Estimates, from a fitted model

# ML-estimated unit-cell parameter c [ångströms]
Hf<sub>9</sub>Mo<sub>4</sub>P (space group #194): 7.03
BaEr<sub>2</sub>S<sub>5</sub>Zn (space group #140): 13.49
ZrNiN<sub>2</sub> (space group #156): 6.89
SrNi<sub>2</sub>C<sub>2</sub> (space group #164): 8.92
B<sub>2</sub>Zn<sub>2</sub>S<sub>5</sub> (space group #92): 13.36
LiLaS<sub>2</sub> (space group #166): 17.94
KSr(FeAs)<sub>4</sub> (space group #123): 13.17
GdScSb (space group P4/nmm): 9.69